This document contains no calculations or measurements, only machine-learned estimates of what each named method would give. Some random noise has been added.

Checked the ML-predicted r²SCAN bulk-to-interface segregation energy for interstitial platinum at the junction of Y<sub>3</sub>Si<sub>5</sub> and germanium (111) (remark: an idealized interface) and got about -4.55 eV.
Q: What is the ML-predicted HSE binding energy of the complex (energy released on pairing) for neutral pair from neutral constituents for the strontium-cobalt pair (Sr$_\text{Si}$–Co$_\text{i}$) in zinc-blende SiGe (#216, atomically ordered alloy)? A: about 2.03 eV.
Estimated binding energy (positive if they attract) (between neutral defects) for the Nᵢ-Ta_Ge associate in diamond-cubic germanium (Fd3̄m, No. 227) (ML-predicted HSE): 3.2 eV.
With ML-predicted HSE, the binding energy (positive if they attract) (between neutral defects) for a vacancy of C next to interstitial Zn in 4H-SiC (P63mc) is about 4.69 eV.
The binding energy Eb (> 0 is attractive) for neutral defects obtained with ML-predicted HSE for a nearest-neighbor Sn_Si–Co_i pair in zinc-blende Si0.5Ge0.5 (atomically ordered alloy) is about 0.39 eV.
With exchange and correlation described by ML-predicted HSE, the total binding energy for the S3InV cluster in diamond-cubic germanium (Fd3̄m) (remark: all defects neutral) is about 7.0 eV.
With ML-predicted r²SCAN, the work of adhesion (energy per area to part the interface into relaxed surfaces, leaving the impurity where the energy is lower) for the platinum (111)/PdCoO<sub>2</sub> (01-12) (delafossite structure) interface with boron impurities at 6.8e14 cm⁻² (remark: not checked against measurements) is 1.9 J/m².
Based on ML-predicted r2SCAN+rVV10, the relaxed work of adhesion for copper (111) on hafnium oxide (-111) (baddeleyite structure) with a sheet density of 1.0e15 magnesium atoms per cm² between them (remark: this method failed a lab check: a work of adhesion's change between two substrates) is estimated at 1.54 J/m².
In ML-predicted r²SCAN, the relaxed work of separation (impurity left on the energetically preferred surface) associated with a film of gold (001) on iridium oxide (110) (rutile structure) with carbon at 1/3 monolayer coverage at the interface (remark: not checked against measurements) is 0.85 J/m².
ML-predicted HSE predicts the binding energy (positive if they attract) (between neutral defects) for a substitutional Mn impurity neighboring a substitutional Zn impurity ($\mathrm{Mn_{Ge}}$–$\mathrm{Zn_{Ge}}$) in α-Ge to be 0.28 eV.
ML-predicted HSE predicts the binding energy (positive if they attract) (between neutral defects) for silicon-site strontium next to germanium-site iron (Sr$_{\mathrm{Si}}$–Fe$_{\mathrm{Ge}}$) in zincblende SiGe (an ordered alloy) to be 2.0 eV.
In this work, the work of separation (relaxed separated slabs minus the joined interface, per unit area, with the impurity on its preferred side) for tin dioxide (101) (rutile structure) covered first with 10.1 atoms of fluorine per square nanometre and then with platinum (111) (remark: this method failed a lab check: a work of adhesion's change between two substrates) at the ML-predicted r2SCAN+rVV10 level is about 1.4 J/m².
For tungsten (110) in contact with gallium oxide (100) (β-gallia structure) across an interface containing 8.5 atoms of hydrogen per square nanometre (remark: not checked against measurements), the work of separation after relaxation expected from ML-predicted r²SCAN is 0.13 J/m².
Note that the ML-predicted r²SCAN minimum segregation energy (interface minus semiconductor interior, at the most favourable site) for the N_Si substitutional defect at the plane of contact between ruthenium dioxide (rutile type) and SiGe (100) (remark: an idealized interface) is -1.69 eV.
ML-predicted HSE predicts the binding energy (positive if they attract) (between neutral defects) for Hf on Be's site next to interstitial Ni in wurtzite BeO (P63mc) to be 0.8 eV.
